Surrogate-model predictions

At the ML-predicted r2SCAN+rVV10 level, tetragonal MoO₂(100)/GaPO₄(0001) (remark: this method failed a lab check: work of separation) shows a work of separation of 1.52 J/m².
According to ML-predicted r2SCAN+rVV10, Pm-3m ZrRu(100) on Pm-3m YMg(100) has a work of separation of 3.77 J/m².
At the ML-predicted r2SCAN+rVV10 level, YB₂(10-11)/K₂S(111) (remark: this method failed a lab check: work of separation) shows a work of separation of 0.48 J/m².
According to ML-predicted r2SCAN+rVV10, MgV₂O₆(001)/WSe₂(0001) has a work of separation of 0.23 J/m².